Surrogate-model predictions

| Compound | Symmetry | System | Theory | Remark | Result |
|---|---|---|---|---|---|
| ZrO2 | P21/c | +2 state of Co in interstitial configuration, monoclinic | ML-r2SCAN | - | energy barrier for diffusion (excluding formation) 3.2 eV |
| zinc-blende SiGe | - | Cr on Ge's site next to Ru on Si's site, an ordered alloy | estimated HSE06 | - | association energy for Cr_Ge(0) + Ru_Si(+2) → Cr_Ge–Ru_Si(+2) 0.47 eV |
| A-type lanthanum oxide | - | defect pair of an interstitial vanadium atom and an oxygen interstitial | estimated DFT-HSE06 | - | association energy for neutral defects (energy cost of separating the pair) 3.89 eV |
| molybdenite (MoS2) | P63/mmc | Nb on Mo's site next to Sn on Mo's site | ML-predicted HSE06 | - | binding energy of the -1 complex -0.07 eV |
| monoclinic HfO2 | - | Ca_Hf substitutional defect and the Ca_Hf substitutional defect on neighbouring sites | ML-estimated HSE06 | - | binding energy for E_F pinned at the host's own trapped hole's level 0.81 eV |
| rock-salt MgO | - | Ti_Mg-Li_i complex | ML-predicted HSE06 | - | binding energy (positive if they attract) (Fermi level at the valence band's top) -0.82 eV |
| tetragonal SnO | - | first-neighbour pair formed by In substituting for Sn and In occupying one Sn site | estimated HSE06 | - | binding energy in the neutral charge state 0.05 eV |
| zinc-blende GaSb | - | complex of Mo occupying one Ga site and one Nb atom in place of a host Ga atom at nearest-neighbour separation | ML-HSE06 | - | complex binding energy, Mo_Ga(+1) + Nb_Ga(0) → Mo_Ga–Nb_Ga(+1) 0.04 eV |
| quartz-type GeO2 | - | single Cu interstitial with substitutional Sc on the Ge site as its nearest neighbour | ML-estimated HSE06 | shallow levels aren't counted | position of the +2/+1 level above the VBM 0.49 eV |
| ZnTe | F-43m | Sr_Zn-W_Zn complex | ML-predicted HSE06 | - | equilibrium binding energy at mid-gap 0.14 eV |
| zinc-blende GaP | - | first-neighbour pair formed by a single Co interstitial and the P vacancy | estimated HSE06 | - | binding energy for E_F pinned at the conduction band's bottom 2.01 eV |
| wurtzite GaN | - | one P atom in place of a host N atom and the Ni_Ga substitutional defect on neighbouring sites | ML-estimated HSE06 | - | binding energy (positive if they attract) (Ni_Ga(0) + P_N(0) → Ni_Ga–P_N(0)) 0.8 eV |
| α-quartz SiO2 | - | first-neighbour pair formed by Y substituting for Si and the S_O substitutional defect | ML-estimated HSE06 | shallow levels aren't counted | thermodynamic +1/0 level above the valence band 2.49 eV |
| α-Al2O3 | - | Al_O substitution paired with Cu replacing an Al atom | ML-predicted HSE06 | shallow levels aren't counted | -1/-2 level below the conduction band minimum 2.36 eV |
| wurtzite ZnO | P63mc | 1NN complex of a single Ag atom replacing Zn with a single Se atom replacing O | estimated HSE06 | - | neutral-state association energy 0.53 eV |
| β-Si3N4 | - | complex of P at a Si site and S substituting for N | surrogate HSE06 | shallow levels aren't counted | depth of the +2/0 level below the CBM 3.22 eV |